Formula; Symmetry; Case; Method; Remark; Result
NiV6U3HfSr2O24; P-1; -; ML-r2SCAN; -; hole mass 6.6 m_e
bismuth(0001)/Zr-terminated aluminium diboride-structured zirconium diboride (0001); -; -; ML-r2SCAN+rVV10; this method failed a lab check; work of separation 1.79 J/m²
KYAgAu2; Aea2; (010) surface; an ML model of the study of adsorption in HSE06 (starting from r2SCAN's structures); -; adsorption energy of F by HSE06 -1.90 eV
amorphous Te0.65S0.35; -; -; ML-r2SCAN+rVV10; a learned potential made the glass; density 4.84 g/cm³
Si0.7Zr0.3O1.45N0.36 gate dielectric on gallium nitride; -; -; ML-r2SCAN with hybrid band edges; "a learned potential made the glass; this method failed a lab check"; electron barrier 2.55 eV
Ag3In3MgGe2S9; Cmcm; -; ML-HSE06; -; estimated band gap 1.36 eV
TiSc2Se4; C2/m; -; ML-PBEsol; -; resistivity at 300 K 89 μΩ cm
amorphous Pb0.54Al0.07S0.39; -; -; ML-r2SCAN with HSE06's shift; "a learned potential made the glass; this method failed a lab check"; estimated Tauc gap 1.15 eV
RhAg2KO3; Pnma; -; ML-HSE06; -; estimated band gap 2.10 eV
CaP2N4; R-3; -; ML-r2SCAN; without LO-TO splitting; highest zone-center phonon frequency 1203 cm⁻¹
In0.375Al0.4375Ga0.1875As/In0.5625Al0.1875Ga0.25As interface on a (001) InP substrate; -; -; ML-HSE06 with spin–orbit coupling; this method failed a lab check; electron barrier from the first layer into the second -0.30 eV
(114) Bi3ZnMn4 surface; I4/mmm; -; ML-r2SCAN; -; work function 4.11 eV
amorphous Si0.09Sb0.53Te0.38; -; -; ML-r2SCAN+D3; a learned potential made the glass; formation energy 0.04 eV/atom
amorphous La70Si30 oxynitride with 13% N; -; -; an ML model of a learned potential; -; density 5.41 g/cm³
tetragonal Zr2Ni(110)/cubic aluminum antimonide (110) interface, lattice match 2; -; -; ML-r2SCAN+rVV10 with HSE06 band edges; this method failed a lab check; electron barrier 0.91 eV
amorphous Mo0.12W0.11Si0.77; -; -; ML-r2SCAN; "a learned potential made the glass; the modulus is about 15% above a fully relaxed glass's"; Young's modulus 139 GPa
magnesium(0001)/orthorhombic perovskite-structured sodium tantalate (120); -; -; ML-r2SCAN+rVV10; this method failed a lab check; work of separation 0.75 J/m²
amorphous SiLaOx (Si:La = 83:17); -; -; ML-r2SCAN; a learned potential made the glass; formation energy -3.05 eV/atom
Fe6ZrTe2Br16F8; Cm; -; ML-r2SCAN; -; estimated band gap 0.77 eV
Sb; R-3m; dilute solid solution of aluminum; ML-r2SCAN+rVV10; -; heat of solution from its element 0.34 eV
(100) SnSr2O4 surface; P2_1/c; from the bulk band edges; ML-r2SCAN; -; ionization potential 4.82 eV
Cu2TiSc3; Cmcm; -; ML-r2SCAN; -; plasma frequency 2.08 eV
hafnium silicate–Ru3La interface; -; -; ML-r2SCAN; "a learned potential made the glass; this method failed a lab check"; effective work function 3.78 eV
amorphous Sb50Ge7Se29S14; -; -; ML-r2SCAN+D3; a learned potential made the glass; formation energy -0.10 eV/atom
Zn4TeS3; I-42m; -; ML-r2SCAN; -; shear modulus 32.3 GPa
Ni4Co3P12O41; Cm; -; ML-r2SCAN+U; -; shear modulus 38.1 GPa
single-layer tin diselenide supported on tantalum carbide (100); -; -; ML-r2SCAN+rVV10 with HSE06 band edges; this method failed a lab check; electron barrier 0.02 eV
Y2NiB3H3Bi; R3; -; ML-r2SCAN; -; estimated band gap 0.00 eV
Mn; I-43m; dilute solid solution of copper; ML-r2SCAN; -; heat of solution from its element -0.11 eV
Pt2Ni3Zn16Mn2Sc6; R3m; -; ML-r2SCAN, quasi-harmonic to first order; -; mean linear thermal expansion at 300 K by r2SCAN 14.9 10⁻⁶/K
triclinic HZO(101) [baddeleyite (-101)]/hexagonal silver cobalt oxide (10-10) heterojunction; -; -; ML-r2SCAN+rVV10 with HSE06 band edges; -; valence offset (film less substrate) -1.06 eV
potassium tantalate/Sr0.5Ca0.5Sn0.25Ti0.75O3 interface on a (001) SrTiO3 substrate; -; -; an ML model of a dielectric-dependent hybrid with spin–orbit coupling; this method failed a lab check; electron barrier from the first layer into the second 0.29 eV